Estimates from a network trained on simulations for possibly hypothetical materials.

[ML-r2SCAN+rVV10] Y3Zr9CuNi3Se4 (Pm-3m): predicted energy band gap = 0.00 eV
[ML-r2SCAN+rVV10 with HSE06 band edges] I41/amd Mo2N(001) contact on R-3c LaAlO3(01-12), coincidence cell 3 (remark: this method failed a lab check): electron Schottky barrier = 2.06 eV
[ML-r²SCAN] BaRhWSn2 (P4/nmm): shear modulus = 32.2 GPa
[ML-r²SCAN] As3 Y2 Zr1(103) surface (I4/mmm, no. 139): electron work function = 3.46 eV
[ML-r2SCAN with HSE06's shift] a-La-S-Sb (20 at.% S and 17 at.% Sb, balance La) (remark: a learned potential made the glass; this method failed a lab check): predicted Eg (Tauc) = 2.37 eV
[ML-r2SCAN and r2SCAN+rVV10] Ba1 Se6 Sn1 Y2 (Ima2, no. 46): electronic dielectric constant = 6.52
[ML-r²SCAN] Ag12 Ga1 Mg3 (P4/mmm, no. 123): formation energy per atom = -0.09 eV per atom
[ML-r2SCAN+U] O5 Se1 Ti1 (P4/n, no. 85): effective mass (holes) = 3.22 m0
[ML-r2SCAN, quasi-harmonic to first order] Hf4Re6W3N20 (Amm2): αV/3 at 300 K (r2SCAN) = 3.7 ×10⁻⁶ K⁻¹
[ML-r2SCAN+rVV10] Cd5 Se4 Te1(11-20) surface (P3m1, no. 156), from the bulk band edges: ionization potential = 5.35 eV
[ML-r2SCAN+rVV10] amorphous Ge35Ga43Se22 (remark: a learned potential made the glass): material density = 5.15 g/cm³
[ML-r2SCAN with hybrid band edges] GaN with an amorphous Pr0.6Nb0.4O1.9 overlayer (remark: a learned potential made the glass; this method failed a lab check; 4f levels left out): CBO (barrier for electrons) = 1.40 eV
[ML-r2SCAN+rVV10 with HSE06 band edges] valentinite-type Sb2O3(100) covered by Os(0001): electron Schottky barrier = 1.35 eV
[ML-r²SCAN] Sr8SbP3F4 (P-1): predicted energy band gap = 1.59 eV
[ML-HSE06 on a learned potential's paths] La3 O3 Sb1 (C2/m, no. 12), Sb vacancy (Vac_{Sb}) diffusion, ion charge: 2, path: the easiest: migration energy barrier = 1.36 eV
[ML-r2SCAN+rVV10] Ge1 Sn1 Y1(001) surface (Cmcm, no. 63): electron work function = 4.10 eV
[ML-HSE06] AgCN4H4 (P-1): electronic dielectric constant = 3.32
[ML-r2SCAN with HSE06 band edges] TiIr in contact with CdS(0001) (remark: this method failed a lab check): electron Schottky barrier = -0.14 eV
[ML-r2SCAN+rVV10 with HSE06 band edges] ML MoTe2/Re(0001) interface (remark: this method failed a lab check): electron Schottky barrier = 0.60 eV
[ML-r²SCAN] La3 O7 Ta1 (P-1, no. 2), at 300 K: lattice contribution to thermal conductivity in the isotopically pure limit = 2.84 W m⁻¹ K⁻¹
[ML-r²SCAN] C1 Ga1 Ti3(130) surface (Cmcm, no. 63): electron work function = 4.10 eV
[ML-r²SCAN] distrontium stannate (Pbca, no. 61): ε(0) = 14.3
[ML-r2SCAN+rVV10 with HSE06 band edges] F-43m SiGe(110) on I4/mmm Tb2O2Te(101) (remark: 4f levels left out): VBO (film − the substrate) = 0.21 eV
[ML-r2SCAN+rVV10 with HSE06 band edges] F-43m BAs(110) on Cmce P(010): VBO (film − the substrate) = -0.57 eV
[ML-r2SCAN+rVV10] As2 Ca2 Sn1 (P-4c2, no. 116): shear modulus = 26.5 GPa
[ML-r2SCAN+rVV10 with HSE06 band edges] SrO-ended cubic perovskite-type SrTiO3(001) covered by Re(0001): electron Schottky barrier = 0.64 eV
[ML-r2SCAN+rVV10 with HSE06 band edges] K4ZnAs2 (R-3m), Zn on As's site (remark: further charges may be stable): charge-state transition level (0/+1) referenced to the VBM = 0.74 eV
[ML-HSEsol] Rb16Tl7AgRh8Br48 (P-3m1): formation energy per atom = -1.17 eV per atom
[ML-r2SCAN+rVV10] F11 Ga3 O2 Y2(100) surface (C2/m, no. 12): ionization potential = 8.52 eV
[ML-r2SCAN+rVV10 with HSE06 band edges] Fm-3m Ar(100) on C2/m MnPS3(001): VBO (film − the substrate) = -4.42 eV
[ML-HSE06 with spin–orbit coupling] In0.9375Ga0.0625As0.1875P0.8125/InAs1−xPx (x = 0.5625) heterostructure on GaAs(001) (remark: this method failed a lab check): CBO (second layer − the first layer) = -0.11 eV
[an ML model of a dielectric-dependent hybrid with spin–orbit coupling] BaxPb1−xHfO3 (x = 0.5)/BaSnO3 heterostructure on SrTiO3(001) (remark: this method failed a lab check): CBO (second layer − the first layer) = -1.43 eV